Machine-learning estimates, not calculations

Q: What does ML-r2SCAN+rVV10 give for CuTe(001) [Pmmn] deposited on InGaN2(010) [Pmc2_1] [wurtzite (10-10)] (remark: this method failed a lab check: work of separation)?
A: The work of separation is 0.6 J/m².

Q: What does ML-r2SCAN+rVV10 give for HoRh(110) [Pm-3m] deposited on RuO2(110) [P4_2/mnm]?
A: The work of separation is 3.9 J/m².

Q: What does ML-r2SCAN+rVV10 give for Pnma GdScO3(001) on Fm-3m Li2S(110)?
A: The work of separation is 1.3 J/m².

Q: What does ML-r2SCAN+rVV10 give for PbSe(111) [Fm-3m] deposited on WSe2(0001) [P6_3/mmc]?
A: The work of separation is 0.3 J/m².

Q: What does ML-r2SCAN+rVV10 give for CoSi2(110) [Fm-3m] deposited on TiAl3(001) [I4/mmm]?
A: The work of separation is 3.8 J/m².

Task: estimate the ML-r2SCAN+rVV10 result for LaBi(100) [Fm-3m] deposited on TiSi2(010) [Cmcm].
Answer: work of separation 1.5 J/m²

Task: estimate the ML-r2SCAN+rVV10 result for Pm-3m Ni3Si(111) on P4/nmm HfSiS(001).
Answer: work of separation 1.3 J/m²

Q: What does ML-r2SCAN+rVV10 give for TaRu(110) [P4/mmm] deposited on W2B(101) [I4/mcm]?
A: The work of separation is 5.7 J/m².

Q: What does ML-r2SCAN+rVV10 give for GdTaO4(001) [P2/c] deposited on K2Se(110) [Fm-3m]?
A: The work of separation is 0.7 J/m².

Q: What does ML-r2SCAN+rVV10 give for TaN(100) [Fm-3m] deposited on Ta2B(101) [I4/mcm]?
A: The work of separation is 3.7 J/m².

Q: What does ML-r2SCAN+rVV10 give for Pm-3m SrMg(111) on R-3m Ba3V2O8(0001) (remark: this method failed a lab check: work of separation)?
A: The work of separation is 1.3 J/m².

Task: estimate the ML-r2SCAN+rVV10 result for VIr3(111) [Pm-3m] deposited on GaP(110) [F-43m] (remark: this method failed a lab check: work of separation).
Answer: work of separation 2.9 J/m²